Estimates, from a fitted model

ML-estimated E_g [eV]:
Lu0.6Eu0.4VO4, 3.30
BaIn₂Se₆Si, 2.36
TmCo₀.₁₃₈Ni₀.₇₈₂Sb, 0.27
Al₂MgO₆Sr₂, 6.69
Hg0.87Cd0.13Te, 0.14
VOsSe, 0.41
ScNO4, 4.43
INa₆PS₅, 3.19